Estimates, from a fitted model

Room-temperature ML-estimated coefficient of thermal expansion of Lu₂MoO₆: 7.3 10⁻⁶/K